Calculated results with some random noise added

Calculations on substitutional Zr on the B sublattice diffusing with a B vacancy, q = -2 in BN (F-43m) (zinc-blende) with approximate r2SCAN yield a hopping barrier for long-range diffusion (in all three dimensions) of 5.79 eV.